Properties predicted by machine learning for materials that may not exist (not simulated directly).

Crystal & Method & Interfacial energy σ [J/m^2] \\
\hline
tantalum diboride/6H-SiC(0001) interface & ML-DFT (r2SCAN) & 1.32 \\
Hf$_{3}$Rh$_{5}$/silicon(001) interface, with Sc segregation & ML-DFT (r2SCAN) & -0.01 \\
V3Pt on AlGaN2(000-1) & ML-DFT (r2SCAN) & 0.91 \\
barium monosilicide/aluminum arsenide (001) interface & ML-DFT (r2SCAN) & -0.37 \\